Estimates, from a fitted model

For each compound: ML-estimated volume per atom [Å³]; ML-estimated enthalpy of formation from the elements [eV/at.]; ML-estimated Debye temperature θ_D [K]; ML-estimated shear modulus [GPa]
K₂SnO₂: 21.8 -1.61 249 15
Si₆AgMo₆: 14.32 -0.35 519 120
GeB₅IO₁₁: 12.82 -2.22 443 35
Te₃₀Cu₃H₄₈As₄N₂: 18.96 -0.06 160 6.4
Cd₃Se₂V₂O₁₄ [#12]: 13.36 -1.53 325 28
Cs₅Zn₂B₅F [#63]: 29.1 -0.33 177 12
Gd4Si3Se2O14: 13.22 -3.01 399 51
AgSiH₆C₂OF₃: 11.24 -1.10 220 5.4
BaTa₃O₆ [#160]: 12.99 -2.91 408 100
RbCuBr₃: 29.4 -1.14 136 7.0
Nb₂OsO₂F₁₄: 14.87 -2.55 210 10
Sr₃MgTa₂O₉: 12.82 -3.34 453 90
Co3S2Cl2O6: 15.23 -1.27 318 21
BaBiSeO: 26.8 -1.72 185 22
LaNi4: 14.79 -0.27 314 51
Ba₄Ni₃Ge₂₀: 21.7 -0.36 268 31